Surrogate-model predictions

- IrGe4(10-10) on top of neodymium oxyselenide (01-11): surrogate r²SCAN+rVV10 (remark: this method failed a lab check: work of separation) work of separation (WoS) 1 J/m2
- iron platinum (001) on top of NdGa2(0001): surrogate r²SCAN+rVV10 work of separation (WoS) 3.9 J/m2
- copper diselenide (101) on top of aluminum diboride (10-11): surrogate r²SCAN+rVV10 work of separation (WoS) 1.5 J/m2
- tantalum disilicide (0001) on top of cubic germanium telluride (110): surrogate r²SCAN+rVV10 (remark: this method failed a lab check: work of separation) work of separation (WoS) 1.7 J/m2